A fitted model's guesses for materials that may not exist (not first-principles results).

Ba₂Tl₂AgRhI₂O₁₄ in I4/m / ML-r2SCAN meta-GGA / vibrational free energy F_vib at T = 298 K: 20 meV per atom
CuGeO₃ in C2/c / ML-r2SCAN+U / vibrational free energy F_vib at T = 298 K: 46 meV per atom
SrGeF in R3̄m / ML-r2SCAN meta-GGA / vibrational free energy F_vib at T = 298 K: -19 meV per atom
Ca₄Mo₄O₁₁ in P1 / ML-r2SCAN meta-GGA / vibrational free energy F_vib at T = 298 K: 35 meV per atom
BaSi3Sn2Te7 in Pmmm / ML-r2SCAN+rVV10 / vibrational free energy F_vib at T = 298 K: -57 meV per atom
Rb₂MgO₃ in Cmce / ML-r2SCAN+U / vibrational free energy F_vib at T = 298 K: 3 meV per atom
Ca₂Sb₂O₅ in C2 / ML-r2SCAN meta-GGA / vibrational free energy F_vib at T = 298 K: 19 meV per atom
Sr2OsGaTe5 in Cmc21 / ML-r2SCAN+rVV10 / vibrational free energy F_vib at T = 298 K: -55 meV per atom
KLiSnF₆ in P3̄1c / ML-r2SCAN meta-GGA / vibrational free energy F_vib at T = 298 K: 9 meV per atom
Li₂CdSiSbS₃ in Cm / ML-r2SCAN meta-GGA / vibrational free energy F_vib at T = 298 K: -3 meV per atom
Tb₄N₂S₃ in C2/m / ML-r2SCAN meta-GGA / vibrational free energy F_vib at T = 298 K: 1 meV per atom
LiPrGe in P6̄2m / ML-r2SCAN meta-GGA / vibrational free energy F_vib at T = 298 K: -19 meV per atom
LaAuOS in Cmme / ML-r2SCAN meta-GGA / vibrational free energy F_vib at T = 298 K: -17 meV per atom
ordered Cs₀.₇₅K₀.₂₅SrVS₄ in Pnma / ML-r2SCAN+rVV10 / vibrational free energy F_vib at T = 298 K: -22 meV per atom
HfH₅C₂PO₃ in Cc / ML-r2SCAN+rVV10 / vibrational free energy F_vib at T = 298 K: 162 meV per atom
NaSmMnWO₆ in P2₁ / ML-r2SCAN+U / vibrational free energy F_vib at T = 298 K: 31 meV per atom
Cu₇AlSe₈ in C2 / ML-r2SCAN meta-GGA / vibrational free energy F_vib at T = 298 K: -31 meV per atom
Zr3SbC2 in P63/mmc / ML-r2SCAN meta-GGA / vibrational free energy F_vib at T = 298 K: 16 meV per atom
MgNiW2O8 in P1 / ML-r2SCAN+U / vibrational free energy F_vib at T = 298 K: 50 meV per atom
BaYZnNbO₆ in Pbcm / ML-r2SCAN meta-GGA / vibrational free energy F_vib at T = 298 K: 25 meV per atom
Rb8Th3ZrF24 in P321 / ML-r2SCAN meta-GGA / vibrational free energy F_vib at T = 298 K: -15 meV per atom
K₂LaBe₂F₉ in P2₁2₁2₁ / ML-r2SCAN meta-GGA / vibrational free energy F_vib at T = 298 K: 20 meV per atom
Be2SiO4 in I-4 / ML-r2SCAN meta-GGA / vibrational free energy F_vib at T = 298 K: 101 meV per atom
FeAlO(AsO4) in P21/c / ML-r2SCAN+U / vibrational free energy F_vib at T = 298 K: 57 meV per atom
Ag₆HgAl₆O₁₃ in P1̄ / ML-r2SCAN meta-GGA / vibrational free energy F_vib at T = 298 K: 38 meV per atom
Tl2SiS3 in P-1 / ML-r2SCAN+rVV10 / vibrational free energy F_vib at T = 298 K: -39 meV per atom
MgAgBi in F4̄3m / ML-r2SCAN meta-GGA / vibrational free energy F_vib at T = 298 K: -57 meV per atom
ZnMnS₂ in P3m1 / ML-r2SCAN+rVV10 / vibrational free energy F_vib at T = 298 K: -8 meV per atom
YCrWO₆ in R32 / ML-r2SCAN+U / vibrational free energy F_vib at T = 298 K: 47 meV per atom
CsNaRe4O12 in Cm / ML-r2SCAN meta-GGA / vibrational free energy F_vib at T = 298 K: 38 meV per atom
Sr₂ScWO₆ in P2₁/c / ML-r2SCAN+U / vibrational free energy F_vib at T = 298 K: 25 meV per atom
Y2SnTe4O10Cl2 in P-1 / ML-r2SCAN+U / vibrational free energy F_vib at T = 298 K: 14 meV per atom